# Estimates from a network trained on simulations for known or invented materials

UCs₄Cl₇ in C2/m, #12
functional: ML-r²SCAN+U+rVV10
effective mass of holes: 31.2 m_e

SbCuAs₂ in I4/mmm, #139
functional: ML-r2SCAN
shear elastic modulus: 30.6 GPa